# Estimates from a network trained on simulations (not first-principles results)

## (2-11)-oriented AlAgTe2 surface (#2)
ML-r2SCAN results
surface energy: 0.20 J/m²